Estimates for ideal, clean interfaces

compound & theory & remark & work of separation [J/m²] \\
\hline
In2O3 (0001) (corundum structure)/Tl (0001) interface & ML-predicted r²SCAN+rVV10 & this method failed a lab check: a work of adhesion's change between two substrates & 1.08 \\